Surrogate-model predictions

formula & method & remark & work of separation [J/m^2] \\
\hline
Ni2B(101) deposited on NiSi(011) & ML-r²SCAN+rVV10 & - & 4.33 \\
Ca4P2O(001) deposited on SnTe(100) & ML-r²SCAN+rVV10 & - & 1.03 \\
Fm-3m Co2MnGa(110) on P42/mnm Bi2MgO6(110) & ML-r²SCAN+rVV10 & this method failed a lab check: work of separation & 4.35 \\
MgTe(10-10) deposited on MgCO3(10-14) & ML-r²SCAN+rVV10 & - & 0.59 \\
Pnma Ir2Si(010) on Pm-3m Cu3Au(110) & ML-r²SCAN+rVV10 & - & 3.56 \\
Cs(100) deposited on BeO2H2(011) & ML-r²SCAN+rVV10 & this method failed a lab check: work of separation & 0.33 \\
P63/mmc Co(10-10) on Pnma Nb2C(201) & ML-r²SCAN+rVV10 & - & 3.96 \\
Co2MnGe(110) deposited on Sn(101) & ML-r²SCAN+rVV10 & - & 2.31 \\
CuScO2(11-20) deposited on SrCN2(01-12) & ML-r²SCAN+rVV10 & - & 1.22 \\
NdPt2(111) deposited on CaAg(010) & ML-r²SCAN+rVV10 & - & 2.1 \\
TiRu(100) deposited on Li(110) & ML-r²SCAN+rVV10 & - & 2.57 \\
P63/mmc MoS2(0001) on I-42d CuInS2(101) & ML-r²SCAN+rVV10 & - & 0.27 \\